At the ML-r2SCAN+rVV10 level, rutile ruthenium dioxide (100)/tetragonal potassium uranate (001) shows an interfacial dipole of 1.89 eV.
At the ML-r2SCAN+rVV10 level, orthorhombic calcium scandate (001)/trigonal calcium magnesium nitride (10$\bar{1}$1), fit 3 shows an interfacial dipole of 0.58 eV.
According to ML-r2SCAN+rVV10, cubic germanium(111)/Ruddlesden-Popper Ba$_{2}$ZrS$_{4}$(001) has an interfacial dipole of 1.77 eV.
According to ML-r2SCAN+rVV10, trigonal praseodymium oxyselenide (01$\bar{1}$1)/trigonal MgAl$_{2}$C$_{2}$(0001) has an interfacial dipole of -0.51 eV.
At the ML-r2SCAN+rVV10 level, cubic titanium nitride (100)/hexagonal InGaO$_{3}$(0001) shows an interfacial dipole of -1.67 eV.
At the ML-r2SCAN+rVV10 level, tetragonal zinc tin arsenide (100)/orthorhombic Ag$_{2}$BaSnS$_{4}$(001) shows an interfacial dipole of -0.04 eV.
At the ML-r2SCAN+rVV10 level, F-43m BP(110) on R3m InSe(0001) shows an interfacial dipole of 0.01 eV.
According to ML-r2SCAN+rVV10, rhombohedral nickel chloride (0001)/Ta$_{2}$C$_{2}$S(0001) [P6$_{3}$/mmc] has an interfacial dipole of -0.01 eV.
According to ML-r2SCAN+rVV10, P-3m1 PtS2(0001) on Fm-3m CaS(100), fit 2 has an interfacial dipole of 0.43 eV.
At the ML-r2SCAN+rVV10 level, monazite-type lanthanum vanadate (010)/cubic cadmium telluride (100) shows an interfacial dipole of -0.50 eV.
According to ML-r2SCAN+rVV10, tetragonal calcium hydride iodide (001)/hexagonal lanthanum fluoride selenide (10$\bar{1}$0) has an interfacial dipole of -0.14 eV.
At the ML-r2SCAN+rVV10 level, Ia-3 Y2O3(110) on Pna21 BeSiN2(010) shows an interfacial dipole of -2.78 eV.